A fitted model's guesses for possibly hypothetical materials (not calculations).

According to ML-r2SCAN+rVV10, Cs₃RbLi₂As₂ in P3m1, No. 156 has a m_e* of 0.242 m_e.
According to ML-hybrid DFT (HSE06), BaSiAs2Se7 in P21/c has a clamped-ion dielectric permittivity ε(∞) of 6.27.
At the ML-hybrid DFT (HSE06) level, non-crystalline Al–Si–Ti–O (19.8 at.% Al, 11.4 at.% Si, 5.5 at.% Ti and 63.4 at.% O) (remark: a learned potential made the glass) shows an estimated gap with tail states of 4.47 eV.
At the ML model of a dielectric-dependent hybrid+SOC level, a β-In₀.₅Al₀.₅GaO₃/β-Ga₁.₇₅Al₀.₂₅O₃ heterostructure, coherently strained to (2̄01)-oriented β-Ga₂O₃ (remark: this method failed a lab check) shows a conduction band offset of β-Al₀.₂₅Ga₁.₇₅O₃ with respect to β-Al₀.₅In₀.₅GaO₃ of 0.07 eV.
According to ML-DFT (r2SCAN), Ti₂NiPt₉ in P4/mmm, No. 123 has an estimated E_g of 0.00 eV.
At the ML-DFT (r2SCAN) level, Ca₂Y₂CdGa₄Se₄S₈ in F4̄3m, No. 216 shows an ε_elec from r2SCAN of 5.60.
At the ML-DFT (r2SCAN) level, MnCuO₂(010) surface in Imma, No. 74 shows a valence band maximum below the vacuum level of 4.54 eV.
At the ML-DFT (r2SCAN) level, Ca3ZnGa3Ge2 in P-62m shows a shear modulus of 37.8 GPa.
At the ML-DFT (r2SCAN) level, LiScAg2 in Fm-3m shows a plasma frequency of 5.76 eV.
At the ML-r2SCAN+rVV10 level, the tetragonal TiAl₃(001)/cubic ZnTe(100) interface, fit 2 (remark: this method failed a lab check) shows an interfacial work of separation of 1.69 J/m².
According to ML-hybrid DFT (HSE06), Ce(CrO4)2·4H2O in Fddd has an estimated E_g of 3.11 eV.
According to ML-r2SCAN+rVV10, Si₁₁H₁₁NTe₃S₂ in P6₃/mmc, No. 194 has a hole effective mass of 1.52 m_e.
According to ML-r2SCAN+rVV10, the cubic MgAu(100)/hexagonal TaSi₂(0001) interface (remark: this method failed a lab check) has an interfacial work of separation of 2.63 J/m².
At the ML-DFT (r2SCAN) level, the Rh–Pu antisite pair in RhPu₂Se₄ in C2/m, No. 12 (charge: 0) shows a defect formation energy E_form of a closely spaced antisite pair of 1.87 eV.
According to ML-r2SCAN+rVV10, non-crystalline Si–In–Ga–O (20.1 at.% Si, 12.6 at.% In, 3.2 at.% Ga and 64 at.% O) (remark: a learned potential made the glass) has a mass density of 4.03 g/cc.
At the ML-DFT (r2SCAN) level, Gd₁₀Mg₃Be₂O₂₀ in Fmm2, No. 42 shows an incompressibility of 144 GPa.
According to ML-hybrid DFT (HSE06), substitutional strontium on the indium site (Sr_In) in AgInTeSe in Cc, No. 9 (remark: further charges may be stable) has an E(0/-1) - E_VBM of 0.03 eV.
According to ML-DFT (r2SCAN), CaNb₂O₄ in Cmm2, No. 35 (remark: without LO-TO splitting) has a highest optical phonon frequency at Γ of 690 cm^-1.
At the ML-r2SCAN+rVV10 level, CdZn₂BeTe₄ in I4̄, No. 82 shows a m_e* of 0.172 m_e.
At the ML-r2SCAN+rVV10 level, the (001) surface of Cd3BeS4 in I-42m shows a valence band maximum below the vacuum level of 5.88 eV.
According to ML-DFT (r2SCAN), Sc₃In₅VO₁₄ in R3̄m, No. 166 has an estimated E_g of 0.81 eV.
According to ML-r2SCAN+rVV10, the tetragonal Ta₃B₂(111)/InSe(0001) (P6̄m2) interface (remark: this method failed a lab check) has an interfacial work of separation of 1.72 J/m².
At the ML-DFT (r2SCAN) level, a dilute Ge impurity in As in I4₁/amd, No. 141 shows an impurity solution energy relative to its pure element of 0.05 eV.
According to ML-DFT (r2SCAN), CaTiCo₁₁ in Cm, No. 8 has a plasma frequency of 3.25 eV.